Formula; Symmetry; Functional; Energy of the lowest-lying plasmon [eV]
NiRh3Ca4; Fmmm; ML-r2SCAN; 9.2
Ag5ZnGa4; C2/m; ML-r2SCAN; 10.9
LaFe2Ni2Ge2; I4/mcm; ML-r2SCAN; 15.2
Al4Co3Sn7Ir7; Cc; ML-r2SCAN; 18.7